{"compound": "glassy Ta0.35Ba0.27W0.26Ti0.12O2.165", "method": "ML-r2SCAN+rVV10", "remark": "a learned potential made the glass", "Young's modulus [GPa]": 51.0}
{"compound": "Sn6CuSr2", "space_group": "Amm2, no. 38", "system": "neutral Sn vacancy, Sn-rich chemical potentials", "method": "ML-r²SCAN", "formation energy [eV]": 0.69}